Rough figures, taken from calculations and perturbed at random.

Result for AuZr on amorphous ZrO2 (remark: a learned potential made the glass), approximate r2SCAN level, work of adhesion Wad for rigid separation: 3.9 J m⁻².
The approximate r2SCAN functional places the work of adhesion Wad for rigid separation for the interface between crystalline hafnium and amorphous hafnium oxide, with 4.5 O/nm² at the interface (remark: a learned potential made the glass) at 3.49 J m⁻².
Question: For the interface between Ta₃Pb and amorphous silica (remark: a learned potential made the glass), what is the work of adhesion Wad for rigid separation in approximate r2SCAN? Answer: 0.07 J m⁻².
The table lists the approximate r2SCAN work of adhesion Wad for rigid separation for the interface between crystalline niobium and amorphous hafnium silicate, with 7 O/nm² at the interface (remark: a learned potential made the glass) as about 1.4 J m⁻².
The entry for the interface between Nb₃Pt and amorphous alumina (remark: a learned potential made the glass) records the approximate r2SCAN work of adhesion Wad for rigid separation as 2.82 J m⁻².
If you need the work of adhesion Wad for rigid separation for Ni3Al on amorphous HfO2 (remark: a learned potential made the glass), approximate r2SCAN gives about 2.10 J m⁻².
Approximate r2SCAN predicts the work of adhesion Wad for rigid separation for the interface between iron monosilicide and amorphous hafnium oxide (remark: a learned potential made the glass) to be about 1.45 J m⁻².
With exchange and correlation described by approximate r2SCAN+rVV10, the work of adhesion W_adh for rigid separation for a magnesium (0001) contact to ML zirconium triselenide (remark: the sheet didn't stay whole) is 1.0 J m⁻².
For a tungsten (110) contact to ML molybdenum diselenide, the work of adhesion W_adh for rigid separation expected from approximate r2SCAN+rVV10 is about 1.74 J m⁻².
Q: What is the approximate r2SCAN+rVV10 work of adhesion W_adh for rigid separation for an iridium oxide (110) contact to ML antimonene (remark: the sheet didn't stay whole)? A: 2.4 J m⁻².
Based on approximate r2SCAN+rVV10, the work of adhesion W_adh for rigid separation for a tungsten (111) contact to ML WSi₂N₄ is estimated at about 0.80 J m⁻².
